Wherever a method is named below, the value is a machine-learned estimate of what it would give, not a calculation or measurement. Some random noise has been added.

Checked the surrogate r2SCAN dopant segregation energy for Te on a host lattice site at the Si(111) face beneath a layer of ZrGe (remark: an idealized interface) and got -1.9 eV.
Going by surrogate r2SCAN, the segregation energy per atom (most stable interface position minus a position inside the semiconductor) for an interface between CoSi and Ge(001) containing Si occupying one Ge site (remark: an idealized interface) should be -0.4 eV.
The short answer is that the surrogate r2SCAN interface segregation energy for one Zn atom in place of a host Ge atom at the boundary between Ge(001) and a film of TaRu (remark: an idealized interface) is about -1.1 eV.
If you need the segregation energy (negative when the best interface site is more stable than a site inside the semiconductor) for an interstitial Ag atom at the junction of YPb3 (relaxed from COD 1522335) and Ge(001) (remark: an idealized interface), surrogate r2SCAN gives -2.6 eV.
If surrogate r2SCAN is used for the Sc interstitial at the interface of TaB (relaxed from COD 2310099) on Si(110) (remark: an idealized interface), the resulting interfacial segregation energy (energy at the preferred interface site, taking the semiconductor interior as zero) is -1.9 eV.
Turning to Ru at an interstitial site at the Si(001) face beneath a layer of Cr (remark: an idealized interface), the surrogate r2SCAN segregation energy per dopant atom amounts to -2.4 eV.
System: substitutional As on the Si site at the interface of TaV2 on Si(110) (remark: an idealized interface); functional: surrogate r2SCAN; segregation energy per atom (most stable interface position minus a position inside the semiconductor): -0.91 eV.
For a system consisting of Sn occupying one Si site at the interface of ZrB12 (relaxed from COD 8100741) on Si(110) (remark: an idealized interface), the surrogate r2SCAN segregation energy per dopant atom is 0.00 eV.
The surrogate r2SCAN prediction for the segregation energy per atom (most stable interface position minus a position inside the semiconductor) of an extra Pd atom between lattice sites located at the SiGe(110)/ZrSi2 boundary (remark: an idealized interface) is about -2.2 eV.
The entry for a substitutional C atom at the interface of Zr5Si3 (Mn5Si3 type) on Si(111) (remark: an idealized interface) records the surrogate r2SCAN segregation energy as about -1.6 eV.
This section concerns interstitial Li where TiAl2 (relaxed from COD 1528043) meets Si(001) (remark: an idealized interface), whose interface segregation energy (lowest-energy interface site minus semiconductor bulk site) in surrogate r2SCAN is -0.5 eV.
Density functional theory with surrogate r2SCAN puts the interface segregation energy (referenced to the dopant inside the semiconductor, negative if the best interface site attracts it) for an interstitial Al atom sitting between the V3Ge film and the Si(110) surface (remark: an idealized interface) at -2.6 eV.
Result for interstitial Pd at the junction of Ta (bcc) and Si(110) (remark: an idealized interface), surrogate r2SCAN level, dopant segregation energy: -2.1 eV.
In the case of an interface between amorphous Ga0.9Al0.1O1.5 and Si(001) containing one C atom in place of a host Si atom (remark: an idealized interface; a learned potential made the glass), the minimum segregation energy (interface minus semiconductor interior, at the most favourable site) from surrogate r2SCAN is -1.4 eV.
